To the reader: each result here is what a machine-learned model estimates the named functional would give, not a calculation or measurement. Some random noise has been added.

Applied to the first-neighbour pair formed by the Fe interstitial and S on the Ge sublattice in SiGe, ordered as zinc blende (the real alloy is random), estimated HSE06 gives the pairing energy (isolated neutral defects minus neutral pair, positive if bound) as 1.7 eV.
In the case of Cl at a site normally held by O as a nearest neighbour of the H_O substitutional defect in bixbyite In2O3 (remark: all defects neutral), the defect-pair binding energy from estimated HSE06 is about 0.49 eV.
In this work, the pair stabilization energy (energy saved by combining two neutral defects into a neutral complex) for zinc-blende GaP containing Cr on the Ga sublattice and the Nb interstitial as nearest neighbours at the estimated HSE06 level is 2.06 eV.
The predicted segregation energy (minimum dopant energy over interface sites minus its energy within the semiconductor) for substitutional Mg on the Si site at an interface site in the ScP/Si(001) stack (remark: an idealized interface), using estimated r2SCAN, is about -2.7 eV.
We report the estimated HSE06 binding energy (drop in energy from two distant neutral defects to one neutral pair) for a single Mo adatom immediately neighbouring the F adatom in monolayer MoSe2 as about 2.5 eV.
Using estimated HSE06, we find that the defect-defect binding energy for an extra S atom between lattice sites directly beside Cu substituting for W in WSe2 (P63/mmc) (remark: all defects neutral) is 1.25 eV.
Estimated r2SCAN predicts the segregation energy (dopant energy at the best interface site minus that inside the semiconductor) for an interstitial Zn atom in the interfacial region of ZrSi2/Si(110) (remark: an idealized interface) to be -2.5 eV.
When rutile-type ZnF2(110) covered first with a sheet density of 1.1e15 Zr atoms per cm² and then with CuAu(101) (remark: this method failed a lab check: a work of adhesion's change between two substrates) is treated with estimated r2SCAN+rVV10, the interfacial work of separation is about 2.32 J/m².
For a system consisting of the Sn-on-Si substitution next to P at a site normally held by O in SiO2, the estimated HSE06 binding energy (separated minus paired, all defects neutral) is about 0.9 eV.
For the BiGeV complex in silicon, the estimated HSE06 cluster binding energy (isolated neutral vacancy and dopants minus the neutral cluster) is 2.65 eV.
The estimated HSE06 number for the binding energy (energy released when two neutral defects form a neutral pair) of the nearest-neighbour configuration of a single Ru interstitial and C on the Ge sublattice in SiGe, ordered as zinc blende (the real alloy is random) is 0.8 eV.
With exchange and correlation described by estimated HSE06, the interstitial trapping energy (energy before capture minus energy after, neutral charge states throughout) for the GaV cluster in germanium with one W atom in an interstitial position attached is about 3.0 eV.
Note that the estimated r2SCAN interfacial work of separation (both surfaces relaxed, impurity retained by the one that binds it more strongly) for the interface between Li(110) and Si3N4(0001) (α-silicon nitride structure) containing S at a dose of 8.7e14 cm^-2 (remark: not checked against measurements) is 1.2 J/m2.
With estimated HSE06, the pair binding energy (neutral charge states, negative if unbound) for the nearest-neighbour configuration of Li substituting for In and interstitial Ru in In0.5Ga0.5As, with In and Ga in alternate (001) planes (the real alloy is mostly random) is 1.5 eV.
Within the estimated HSE06 approximation, the pairwise binding energy for a single Sb atom replacing Ge as a nearest neighbour of a single Sn atom replacing Si in SiGe (F-43m) (remark: all defects neutral) takes the value about 0.6 eV.
